Estimates, from a fitted model

# ML-estimated Debye temperature [K]; ML-estimated thermal conductivity k [W/(m K)]; ML-estimated compression modulus [gigapascals]
Be₃Bi₁.₉Te₀.₁ (beryllium bismuth telluride) 234 4.76 64
Ta₃Os₇ intermetallic 345 19.2 344
MgAs (magnesium arsenide) 323 2.34 54
Si₈S₁₁ 274 4.38 20.7
LaB₀.₄Pt₄.₆ 261 21.0 189
LiPt₂P₂ (lithium platinum phosphide) 232 13.1 136
ScNi₅P (scandium nickel phosphide) 449 26.8 172
Mn₀.₉Mo₀.₁ intermetallic 420 7.8 124